Surrogate-model predictions for materials that may not exist (not calculations).

crystal & symmetry & case & method & result \\
\hline
(11-20) Mo2Cu3TiMg3Sm3 surface & P-62m, No. 189 & - & an ML model of the study of adsorption in HSE06+D4 (starting from r²SCAN's structures) & HSE06-D4 adsorption energy of CO -2.60 eV \\
Ca2Pd2Ga & C2/c & (11-1) surface & ML-r²SCAN & energy of fluorine adsorption with the regularized-restored SCAN (r²SCAN) functional -2.81 eV \\